Machine-learning estimates, not calculations

Within surrogate HSE06, a Te_Ge substitution next to a N_i interstitial in germanium is found to have a binding energy of the neutral pair of 1.29 eV.
The Ge_Ga-Ni_i pair in wurtzite GaN was studied in ML-predicted HSE06 (remark: shallow levels aren't counted), where its transition level above valence band (+3/+2) equals 0.22 eV.
Within estimated HSE06, Te in place of one O atom paired with a Li interstitial in theta-Al2O3 is found to have a binding energy (positive if they attract) (Te_O(0) + Li_i(-1) → Te_O–Li_i(-1)) of 0.96 eV.
Within ML-HSE06, the 1NN complex of a single N atom replacing O with Cu on the Zr sublattice in monoclinic ZrO2 (remark: shallow levels aren't counted) is found to have a 0/-2 transition level relative to the CBM (downward) of 2.58 eV.
Within ML-predicted HSE, a zirconium-on-silicon substitution complexed with a vanadium-on-silicon substitution in 4H-silicon carbide (remark: shallow levels aren't counted) is found to have a transition level above valence band (0/-1) of 2.04 eV.
Within ML-predicted HSE06, the C_N-In_B complex in cubic BN (remark: shallow levels aren't counted) is found to have a +2/+1 thermodynamic level (from VBM) of 0.2 eV.
Within ML-estimated HSE06, a complex of arsenic in place of one aluminum atom and substitutional manganese on the aluminum sublattice in wurtzite AlN is found to have a binding energy (positive if they attract) (As_Al(+2) + Mn_Al(+1) → As_Al–Mn_Al(+3)) of -0.86 eV.
Within ML-estimated HSE06, the P_Si-Re_Si pair in α-quartz SiO2 (P3221) (remark: shallow levels aren't counted) is found to have a charge transition level (+2/+1) below the conduction band minimum of 4.68 eV.
Within ML-predicted HSE06, Ge at a Ga site next to a N atom at an interstitial site in zinc-blende GaAs (F-43m) is found to have an energy lowering upon pairing, Ge_Ga(+1) + N_i(-1) → Ge_Ga–N_i(0) of 0.65 eV.
Within ML-predicted HSE06, a nearest-neighbor pair of titanium at an oxygen site and hafnium substituting for titanium in rutile (TiO2) is found to have a complex binding energy, Hf_Ti(0) + Ti_O(+6) → Hf_Ti–Ti_O(+6) of 0.19 eV.
Within ML-HSE06, one S atom in place of a host N atom next to the Te-on-N substitution in β-Si3N4 is found to have a binding energy evaluated at mid-gap of -0.34 eV.
Within ML-predicted HSE06, a tin atom occupying a lanthanum site beside substitutional arsenic on the lanthanum sublattice in rhombohedral LaAlO3 (R-3c) is found to have a binding energy evaluated at mid-gap of 0.4 eV.
Within ML-HSE06, the Li_Zn-Te_O pair in wurtzite ZnO is found to have an energy gain upon Li_Zn(0) + Te_O(+2) + 2 h⁺ → Li_Zn–Te_O(+4) of 3.29 eV.
The B_Si-Re_Si pair in silicon was studied in estimated HSE06, where its binding energy at E_F = the valence band's top equals 1.16 eV.
Within ML-estimated HSE06, a complex of a vacancy on the O sublattice and Se occupying one O site at nearest-neighbour separation in InGaZnO4 (P2/m) (an ordered alloy) is found to have a binding energy (positive if they attract) (Se_O(0) + v_O(0) → Se_O–v_O(0)) of 0.44 eV.
Tungsten on the lanthanum site paired with vanadium in an interstitial position in hexagonal lanthana was studied in ML-HSE06, where its association energy for Fermi energy at mid-gap (isolated defects minus complex) equals 0.32 eV.
Substitutional Sn on the B site and a single Cl atom replacing As side by side in cubic BAs was studied in estimated HSE06, where its association energy for Cl_As(0) + Sn_B(+1) + 2 e⁻ → Cl_As–Sn_B(-1) equals 1.2 eV.
Within estimated HSE06, an extra Fe atom between lattice sites in the first coordination shell of the N-on-Se substitution in zinc-blende ZnSe (remark: shallow levels aren't counted) is found to have a transition level above valence band (0/-1) of 2.13 eV.
Within estimated HSE06, Fe on the In sublattice as a nearest neighbour of Ti substituting for In in c-In2O3 (remark: shallow levels aren't counted) is found to have a transition level above valence band (+1/0) of 2.04 eV.
Within ML-HSE06, the Sc_In-V_P complex in ZB InP is found to have an energy lowering upon pairing, Sc_In(0) + v_P(+1) → Sc_In–v_P(+1) of 0.15 eV.
Diffusing W interstitials, q = +2 in GeO2 (P42/mnm) (rutile) was studied in ML-predicted r2SCAN, where its rate-limiting migration barrier equals 2.12 eV.
Within estimated HSE06, O on the Hf sublattice and the Si-on-Hf substitution side by side in HfO2 (Pca21) (remark: shallow levels aren't counted) is found to have a depth of the 0/-1 level below the CBM of 2.81 eV.
Within surrogate HSE06, the Be-on-Ca substitution immediately neighbouring the Sc-on-Ca substitution in fluorite CaF2 is found to have a binding energy of the 0 complex of 0.55 eV.
Na at a site normally held by Ga in the first coordination shell of Li substituting for Ga in β-Ga2O3 was studied in estimated HSE06, where its association energy for Li_Ga(0) + Na_Ga(-1) → Li_Ga–Na_Ga(-1) equals 1.7 eV.